Nb3Co2Mg (Fd-3m)
functional: ML-r²SCAN
remark: without LO-TO splitting
top optical phonon: 325 cm-1